- MgIn₃Ni₅Bi₃As₄ in P4/n, no. 85: ML-r2SCAN+rVV10 E_f -0.20 eV atom⁻¹
- V₅Co₂Si₄W₅ in P4/nmm, no. 129: ML-r2SCAN E_f -0.39 eV atom⁻¹
- La2Y4Ge3Pt9 in P3m1: ML-r2SCAN+rVV10 E_f -1.17 eV atom⁻¹
- Cs₄V₂CrSe₇ in Cm, no. 8: ML-r2SCAN E_f -1.20 eV atom⁻¹